Estimates, from a fitted model

Columns: ML-estimated forbidden gap [eV]; ML-estimated low-frequency dielectric constant
Sm2SI2O11 is 4.5 10.9
SiS1.8O0.2 is 4.0 5.9
ZnCdSi2As4 is 1.7 12.7
NaCl0.96I0.04 is 7.9 5.9
ErFe0.92Bi0.08W2O9 is 2.3 20.2
SnAg2BaSe3O is 1.6 13.5
In0.98Ga0.02Br is 2.0 39.9
cubic Hg0.69Cd0.31Te (F-43m, no. 216) is 0.20 17.4
SnAl4Te7 is 1.8 14.8
CuIn0.1Ga0.9Te2 is 1.3 12.1
In6Sn2S11 is 1.7 30.0
Cs0.24K0.76SnI3 is 1.7 21.1
As2O2.3Te0.7 is 2.3 18.9
Mn0.5Be0.5SiN2 is 4.1 10.2
KNdHgSe3 is 2.3 14.5
Na2SrGeS3.6O0.4 is 3.7 10.1